Neural-network predictions for real and hypothetical materials:

ML-r2SCAN run on tetragonal Hf3Mn2Al [No. 123] finished: mean sound velocity vm = 3.01 km s⁻¹